Neural-network predictions for materials that may not exist (not calculations).

Calculations on the (20-1) face of Pt₆IrMn (C2/m, no. 12) with ML-r²SCAN yield a work function of 5.22 eV. Calculations on the (113) face of Rh₄CrMg₃ (P4/mmm, no. 123) with ML-r²SCAN yield a work function of 4.13 eV. With ML-HSE06, we obtain for non-crystalline Si-Sc-O (cation ratio Si:Sc = 84:16) (remark: a learned potential made the glass) a predicted band gap including tail states of 5.86 eV. With ML-r2SCAN+rVV10, we obtain for Th₄SmB₆C₃ (P6₃mc, no. 186) (remark: 4f levels left out) a predicted E_gap of 0.00 eV. With ML-HSE06+SOC, we obtain for the interface of Ga₀.₆₈₇₅In₀.₃₁₂₅P with AlSb₀.₃₇₅As₀.₆₂₅ (substrate: GaAs₀.₉₃₇₅Sb₀.₀₆₂₅(001)) (remark: this method failed a lab check) a valence-band edge of the first layer above that of the second layer of -0.49 eV. Calculations on F-43m CuCl(100) on I4/mmm BaO2(001) with ML-r2SCAN+rVV10 with HSE06 band edges yield a valence-band edge of the film above that of the substrate of 1.00 eV. With ML-r²SCAN, we obtain for non-crystalline Co-N-C (7 at.% N and 5 at.% C, balance Co) (remark: a learned potential made the glass) a volumetric mass density of 8.53 g/cm3. Calculations on InPd₂Nb₂ (Cmcm, no. 63) with ML-r²SCAN yield an unscreened plasma frequency of 4.15 eV.